| Formula | Space group | Method | Electronic dielectric constant |
|---|---|---|---|
| K3Pa3O6(BO3)2 | P-62m, #189 | ML-r²SCANh | 3.4 |